compound & space group & case & method & ionization potential [eV] \\
\hline
KBiClF$_{3}$ (001) & #61 & - & ML-r2SCAN & 7.48 \\
calcium metagermanate (10$\bar{1}$) & #15 & - & ML-r2SCAN & 7.18 \\
Tl$_{2}$MnCl$_{4}$ (100) & #62 & - & ML-r2SCAN+rVV10 & 6.06 \\
magnesium fluoride (010) & #64 & - & ML-r2SCAN & 9.25 \\
RhPS (10$\bar{1}$0) & #187 & - & ML-r2SCAN & 5.38 \\
Cs3TaTe4 & Pnma & (210) surface & ML-r2SCAN+rVV10 & 4.22 \\
MgZnO2 & P-4m2 & (112) surface & ML-r2SCAN & 5.85 \\
CsK$_{2}$CaBr$_{5}$ (010) & #71 & - & ML-r2SCAN+rVV10 & 6.44 \\
GeAs$_{2}$Te$_{4}$ (10$\bar{1}$1) & #166 & - & ML-r2SCAN+rVV10 & 4.89 \\
C$_{7}$H$_{16}$B$_{9}$N (110) & #9 & - & ML-r2SCAN+rVV10 & 5.99 \\
barium zincate (10$\bar{1}$0) & #152 & - & ML-r2SCAN & 3.99 \\
Rb$_{2}$BaPa$_{2}$S$_{7}$ (107) & #139 & - & ML-r2SCAN+rVV10 & 5.07 \\
Cs3WN3 & C2/m & (11-2) surface & ML-r2SCAN & 1.96 \\
Mg$_{2}$HgCd$_{2}$Se$_{5}$ (001) & #119 & - & ML-r2SCAN+rVV10 & 6.06 \\
Mg$_{4}$Se$_{3}$S (120) & #31 & - & ML-r2SCAN & 6.48 \\
Bi2I4O13 & P212121 & (010) surface & ML-r2SCAN & 7.33 \\
BaRaMgMoO$_{6}$ (131) & #65 & - & ML-r2SCAN & 5.35 \\
AlGa$_{7}$Br$_{8}$Cl$_{4}$ (01$\bar{2}$) & #2 & - & ML-r2SCAN+rVV10 & 6.15 \\
SrTi6O13 & P-1 & (001) surface & ML-r2SCAN & 7.07 \\
La$_{2}$MgO$_{2}$Se$_{2}$ (104) & #137 & - & ML-r2SCAN+rVV10 & 4.60 \\
aluminum telluride (130) & #44 & - & ML-r2SCAN & 5.70 \\
CrPSe$_{2}$S$_{2}$ (100) & #12 & - & ML-r2SCAN+rVV10 & 5.87 \\
CsMn$_{4}$TlCl$_{12}$ (20$\bar{1}$) & #12 & - & ML-r2SCAN+U+rVV10 & 6.71 \\
ZnAl$_{2}$SiAs$_{4}$ (102) & #121 & - & ML-r2SCAN & 5.41 \\